a-Zr₀.₇₆Hf₀.₁₄Mg₀.₁O₁.₉ was studied in ML-r²SCAN+rVV10 (remark: a learned potential made the glass), where its density equals 5.9 g/cm3.